Machine-learning estimates, not calculations

ML-predicted r2SCAN+rVV10 gives Pm-3m MgPd(110) on P63/mmc Nb4AlC3(0001) a work of separation of 3.27 J m-2.

ML-predicted r2SCAN+rVV10 gives the NaRhO2(10-14) [R-3m]/In4Sn3O12(001) [P-1] interface a work of separation of 1.73 J m-2.

ML-predicted r2SCAN+rVV10 predicts that the CdO(100) [Fm-3m]/AgTcO4(001) [I41/a] interface has a work of separation of 0.55 J m-2.

ML-predicted r2SCAN+rVV10 gives P63mc CdBr2(0001) on F-43m GaAs(111)B a work of separation of 0.23 J m-2.

ML-predicted r2SCAN+rVV10 predicts that the TiGe2(111) [Fddd]/LaInO3(001) [Pnma] interface (remark: this method failed a lab check: work of separation) has a work of separation of 1.43 J m-2.

ML-predicted r2SCAN+rVV10 gives the V3Sn(100) [Pm-3n]/MoP2(010) [Cmc21] interface a work of separation of 3.04 J m-2.

ML-predicted r2SCAN+rVV10 predicts that the SrF2(111) [Fm-3m]/SrCN2(01-12) [R-3m] interface has a work of separation of 0.55 J m-2.

ML-predicted r2SCAN+rVV10 predicts that the Sb(0001)/Mg-terminated aluminium diboride-type MgB2(0001) interface (remark: this method has passed no lab check, and failed one on pairs that react) has a work of separation of 0.93 J m-2.